Estimates for ideal, clean interfaces

## Mg3Sb2 (01-11) with a Ta (100) overlayer
estimated r2SCAN+rVV10 results
remark: this method failed a lab check: work of separation
work of separation: 2.1 J m⁻²